Surrogate-model predictions

Formula	Theory	Remark	W_sep [J m⁻²]
cubic Ta(100) on a cubic NdN(100) substrate	estimated r²SCAN+rVV10	this method failed a lab check: work of separation	2.6
tetragonal InGaSb2(100) [zincblende (110)] on a hexagonal LiO(10-12) substrate	estimated r²SCAN+rVV10	-	1
RuAl(110)/rutile-structured SnO2(100) stack	estimated r²SCAN+rVV10	this method failed a lab check: a work of adhesion's change between two substrates	2.9
rhombohedral Ba3P2O8(01-15) on a tetragonal BaO2(110) substrate	estimated r²SCAN+rVV10	-	0.7